Estimated by a model fitted to DFT

Ga2O3 [C2/m], I migration by the interstitial mechanism, β-phase, charge +3 by ML-estimated r2SCAN -> migration barrier 0.96 eV
zinc-blende ZnSe [F-43m], Si_i migration, q=+1 by estimated HSE06 -> migration barrier 0.66 eV
2H-WSe2, Li–Sr complex (Li_W–Sr_W) by ML-HSE06 -> complex binding energy (positive if bound) for Li_W× + Sr_W• -> (Li_W-Sr_W)• 2.31 eV
C-type Sc2O3, Zn–Cr complex (Zn_Sc–Cr_i) by surrogate HSE06 (remark: shallow levels aren't counted) -> transition level ε(−/2−) measured from the VBM 5.37 eV
HfO2 [Pca2_1], Li–N complex (Li_Hf–N_O) by surrogate HSE06 (remark: shallow levels aren't counted) -> transition level ε(−/2−) measured from the VBM 2.73 eV
diamond-cubic Si [Fd-3m], vacancy-mediated Cu diffusion on the Si sublattice, q=+1 by surrogate r2SCAN -> migration barrier 1.08 eV
zinc-blende GaP [F-43m], In on Ga's site next to Re on Ga's site by ML-predicted HSE06 -> complex binding energy (positive if bound) for In_Ga× + Re_Ga• -> (In_Ga-Re_Ga)• 0.1 eV
anatase TiO2, Y–Cr complex (Y_Ti–Cr_i) by surrogate HSE06 (remark: shallow levels aren't counted) -> transition level ε(5+/3+) measured down from the CBM 2.42 eV